Estimated by a model fitted to DFT

film of cubic LaPt2 (110) on trigonal Rb2PtC2 (10-10); estimated r2SCAN+rVV10 (remark: this method failed a lab check: work of separation); work of separation 0.79 J/m²
film of C49 ZrSi2 (010) on chalcopyrite AgInTe2 (110); estimated r2SCAN+rVV10 (remark: this method failed a lab check: work of separation); work of separation 1.71 J/m²
Pnma Ni2Si(100) on I4/mcm Ni2B(211); estimated r2SCAN+rVV10; work of separation 4.56 J/m²
film of cubic ScPd3 (110) on bcc Li (100); estimated r2SCAN+rVV10; work of separation 2.78 J/m²
film of cubic Fe4N (111) on rhombohedral Cs2O (0001); estimated r2SCAN+rVV10 (remark: this method failed a lab check: work of separation); work of separation 0.54 J/m²
film of bcc Cs (110) on rhombohedral Ca2PI (10-14); estimated r2SCAN+rVV10 (remark: this method failed a lab check: work of separation); work of separation 0.29 J/m²
film of tetragonal Ti4O5 (001) on orthorhombic FeP2 (010); estimated r2SCAN+rVV10 (remark: this method failed a lab check: work of separation); work of separation 2.06 J/m²
film of orthorhombic LaAsTe (001) on hexagonal Sr3GaN3 (0001); estimated r2SCAN+rVV10; work of separation 1.12 J/m²
Pm-3m TiRe(111) on P63/mmc Tb(0001); estimated r2SCAN+rVV10; work of separation 4.11 J/m²
film of orthorhombic Cu2GeTe3 (010) on 2H-AgAlO2 (10-10); estimated r2SCAN+rVV10 (remark: this method failed a lab check: work of separation); work of separation 0.47 J/m²
film of orthorhombic PtGe2 (110) on cubic MgAl2O4 (110); estimated r2SCAN+rVV10 (remark: this method failed a lab check: work of separation); work of separation 1.04 J/m²
film of orthorhombic Ge2ON2 (010) on hexagonal ZnO (10-10); estimated r2SCAN+rVV10; work of separation 2.55 J/m²